ML-r²SCAN+rVV10 with HSE06 band edges gives Fm-3m Al(110) on Cmc21 Ca3Ti2O7(100) (remark: this method failed a lab check) an electron injection barrier of 0.15 eV. ML-r²SCAN, from the Fermi surface predicts that Hf7Au10 [Cmce] has an average plasma frequency ωp of 2.37 eV. ML-DFT (r2SCAN) predicts that orthorhombic InLaN [Cmcm] has a formation enthalpy of -1.02 eV atom⁻¹. ML-DFT (r2SCAN) predicts that amorphous hafnium yttrium oxynitride (Y/(Hf+Y) = 0.35, N/(N+O) = 0.42) (remark: a learned potential made the glass) has a low-frequency dielectric constant of 22.5. ML-RPBE predicts that the (111) surface of La2Pt6Cu [Fm-3m] has a RPBE ΔE_ads(*O) of 0.57 eV. ML-DFT (r2SCAN) predicts that Na2Se [Fm-3m] (remark: without LO-TO splitting) has a highest optical phonon frequency at Γ of 181 cm^-1. ML-r²SCAN+rVV10 with HSE06 band edges gives Fm-3m CaF2(111) on Fm-3m Rb2SnCl6(111) a valence band lineup (CaF2 measured from Rb2SnCl6) of -1.57 eV. ML-r²SCAN+rVV10 gives rhombohedral Y3CeNa4Se8 [R3m] a me* of 0.99 m_0.